Compound & Method & Valence offset (film less substrate) [eV] \\
\hline
monoclinic MnPS₃(001) covered by hexagonal Na₃Sb(0001) & ML-r2SCAN+rVV10 with HSE06 band edges & 2.43 \\